Learned estimates of DFT results for known or invented materials.

[ML-r²SCAN] RhSi (space group #221) (remark: without LO-TO splitting): highest phonon wavenumber at q = 0 (without LO–TO splitting) = 245 cm^-1
[ML-r²SCAN] VCoO4 (space group #161) (remark: without LO-TO splitting): highest phonon wavenumber at q = 0 (without LO–TO splitting) = 912 cm^-1
[ML-r²SCAN] Cu3Ga4AsSe3S5 (space group #5) (remark: without LO-TO splitting): highest phonon wavenumber at q = 0 (without LO–TO splitting) = 340 cm^-1
[ML-r²SCAN] SnSc2O (space group #152) (remark: without LO-TO splitting): highest phonon wavenumber at q = 0 (without LO–TO splitting) = 456 cm^-1
[ML-r2SCAN+rVV10] ZnDy2O4 (space group #227) (remark: without LO-TO splitting): highest phonon wavenumber at q = 0 (without LO–TO splitting) = 589 cm^-1
[ML-r2SCAN+U] NiSnMgF6 (space group #4) (remark: without LO-TO splitting): highest phonon wavenumber at q = 0 (without LO–TO splitting) = 511 cm^-1
[ML-r2SCAN+U] Co2MgSrGe4O12 (space group #3) (remark: without LO-TO splitting): highest phonon wavenumber at q = 0 (without LO–TO splitting) = 850 cm^-1
[ML-r²SCAN] In4CuIr4 (space group #44) (remark: without LO-TO splitting): highest phonon wavenumber at q = 0 (without LO–TO splitting) = 228 cm^-1
[ML-r2SCAN+rVV10] KDyS2 (space group R-3m) (remark: without LO-TO splitting): highest phonon wavenumber at q = 0 (without LO–TO splitting) = 277 cm^-1
[ML-r²SCAN] RhAlS3 (space group #194) (remark: without LO-TO splitting): highest phonon wavenumber at q = 0 (without LO–TO splitting) = 460 cm^-1
[ML-r²SCAN] Rb2K2IrO4 (space group C2/m) (remark: without LO-TO splitting): highest phonon wavenumber at q = 0 (without LO–TO splitting) = 697 cm^-1
[ML-r²SCAN] ZrO4Se (space group #19) (remark: without LO-TO splitting): highest phonon wavenumber at q = 0 (without LO–TO splitting) = 914 cm^-1
[ML-PBE0] TiGaAcBaO6 (space group #129) (remark: without LO-TO splitting): highest phonon wavenumber at q = 0 (without LO–TO splitting) = 771 cm^-1
[ML-r²SCAN] SCuSe2 (space group C2/m) (remark: without LO-TO splitting): highest phonon wavenumber at q = 0 (without LO–TO splitting) = 409 cm^-1
[ML-r2SCAN+rVV10] GaSeS (space group #14) (remark: without LO-TO splitting): highest phonon wavenumber at q = 0 (without LO–TO splitting) = 389 cm^-1
[ML-r2SCAN+U] BaTe3(P2O7)2 (space group P21/c) (remark: without LO-TO splitting): highest phonon wavenumber at q = 0 (without LO–TO splitting) = 1255 cm^-1
[ML-r2SCAN+rVV10] CaPtTe (space group #166) (remark: without LO-TO splitting): highest phonon wavenumber at q = 0 (without LO–TO splitting) = 204 cm^-1
[ML-r²SCAN] Sc3Zr6Mg2 (space group #150) (remark: without LO-TO splitting): highest phonon wavenumber at q = 0 (without LO–TO splitting) = 247 cm^-1
[ML-r²SCAN] RbKB2Te5 (space group #33) (remark: without LO-TO splitting): highest phonon wavenumber at q = 0 (without LO–TO splitting) = 706 cm^-1
[ML-r2SCAN+rVV10] MoO2Cl2·H2O (space group #31) (remark: without LO-TO splitting): highest phonon wavenumber at q = 0 (without LO–TO splitting) = 3691 cm^-1
[ML-r2SCAN+rVV10] Sn5Po6 (space group #12) (remark: without LO-TO splitting): highest phonon wavenumber at q = 0 (without LO–TO splitting) = 125 cm^-1
[ML-r2SCAN+rVV10] La3MgO (space group Imma) (remark: without LO-TO splitting): highest phonon wavenumber at q = 0 (without LO–TO splitting) = 338 cm^-1
[ML-r2SCAN+U] AlMnCoO4 (space group #91) (remark: without LO-TO splitting): highest phonon wavenumber at q = 0 (without LO–TO splitting) = 723 cm^-1
[ML-r2SCAN+rVV10] Ag3La6LiO9F4 (space group #4) (remark: without LO-TO splitting): highest phonon wavenumber at q = 0 (without LO–TO splitting) = 605 cm^-1
[ML-r2SCAN+rVV10] YP (space group #225) (remark: without LO-TO splitting): highest phonon wavenumber at q = 0 (without LO–TO splitting) = 227 cm^-1
[ML-r²SCAN] Zn3TePdRu2Se2O18 (space group #2) (remark: without LO-TO splitting): highest phonon wavenumber at q = 0 (without LO–TO splitting) = 830 cm^-1
[ML-r²SCAN] CuTiP (space group #229) (remark: without LO-TO splitting): highest phonon wavenumber at q = 0 (without LO–TO splitting) = 347 cm^-1
[ML-r2SCAN+U] HgCdMnTe4 (space group #95) (remark: without LO-TO splitting): highest phonon wavenumber at q = 0 (without LO–TO splitting) = 196 cm^-1
[ML-r²SCAN] Hf3Pr6Se10S5 (space group #43) (remark: without LO-TO splitting): highest phonon wavenumber at q = 0 (without LO–TO splitting) = 333 cm^-1
[ML-r²SCAN] Cs8SBr10N10O (space group P-1) (remark: without LO-TO splitting): highest phonon wavenumber at q = 0 (without LO–TO splitting) = 2112 cm^-1
[ML-r²SCAN] Ca7Sr2Si3F3 (space group #156) (remark: without LO-TO splitting): highest phonon wavenumber at q = 0 (without LO–TO splitting) = 349 cm^-1
[ML-r2SCAN+rVV10] In5As3S3 (space group #25) (remark: without LO-TO splitting): highest phonon wavenumber at q = 0 (without LO–TO splitting) = 328 cm^-1